Machine-learning estimates for known or invented materials (not calculations).

1. Ba$_{3}$NaRhO$_{6}$ in R$\bar{3}$c: ML-r²SCAN elastic constant (C44) 44.4 GPa
2. Ba$_{6}$RhPt$_{5}$ in Cmmm: ML-r²SCAN elastic constant (C44) 17.7 GPa